NbV2Co5Ge4C6 [P4mm] was studied in ML-r²SCAN, where its K equals 212 GPa. Within ML-r²SCAN, CsBrF4 [Immm] is found to have a K of 19 GPa. Ca3SeS2 [P-3m1] was studied in ML-r2SCAN+rVV10, where its K equals 60 GPa. Y6P3TeSe2 [C2/m] was studied in ML-r²SCAN, where its K equals 82 GPa. Within ML-r²SCAN, Ac5KS8 [I-4] is found to have a K of 60 GPa. MgRh4P3 [P4/mmm] was studied in ML-r²SCAN, where its K equals 191 GPa. Y4Ru5Zn [P4/mmm] was studied in ML-r²SCAN, where its K equals 128 GPa. Within ML-r²SCAN, Zr2Ni2Au [P4/mbm] is found to have a K of 160 GPa. Within ML-r²SCAN, ZrTaCu6 [P4/mmm] is found to have a K of 159 GPa. YRu2Si2 [I4/mmm] was studied in ML-r²SCAN, where its K equals 158 GPa. Within ML-r²SCAN, LaAg2Al3 [P6/mmm] is found to have a K of 88 GPa. Within ML-r²SCAN, Sn2Cu3 [I4/mmm] is found to have a K of 95 GPa. Within ML-r²SCAN, ZrTa2Nb9Zn13 [Pmm2] is found to have a K of 154 GPa. Within ML-r²SCAN, HoRhMg5 [P4/mmm] is found to have a K of 57 GPa. Within ML-r²SCAN, Ag2Nb3Se6 [Pbcn] is found to have a K of 73 GPa. C9K10NSe9Tb [P-1] was studied in ML-r2SCAN+rVV10, where its K equals 21 GPa. Within ML-r²SCAN, Zr4HfSi4 [C2/m] is found to have a K of 148 GPa. Within ML-r²SCAN, Sc2Nb3C4 [C2/m] is found to have a K of 201 GPa. Within ML-r²SCAN, Ir7Pt [Fm-3m] is found to have a K of 329 GPa. Within ML-r²SCAN, AuInAl4Se8 [F-43m] is found to have a K of 73 GPa. Within ML-r²SCAN, LaTi2Mn9 [R-3m] is found to have a K of 66 GPa. In2GaTe4 [I-42m] was studied in ML-r2SCAN+rVV10, where its K equals 25 GPa. Y6Ta4MnGeB6 [P4mm] was studied in ML-r²SCAN, where its K equals 106 GPa. Y3IrRu2 [Cmmm] was studied in ML-r²SCAN, where its K equals 126 GPa. Within ML-r²SCAN, SrCuZn [P6_3/mmc] is found to have a K of 40 GPa. YReAsO [P4/nmm] was studied in ML-r²SCAN, where its K equals 113 GPa. Ca3Ag2Si4 [C2/m] was studied in ML-r²SCAN, where its K equals 62 GPa. Within ML-r²SCAN, GeSi2Se6 [C2/c] is found to have a K of 26 GPa. NaCuRuF6 [P42nm] was studied in ML-r²SCAN, where its K equals 72 GPa. Within ML-r2SCAN+U, In2V2O7 [Fd-3m] is found to have a K of 212 GPa. SrScSbF8 [P-1] was studied in ML-r²SCAN, where its K equals 33 GPa. Pd4GeAs3 [P-3m1] was studied in ML-r²SCAN, where its K equals 125 GPa.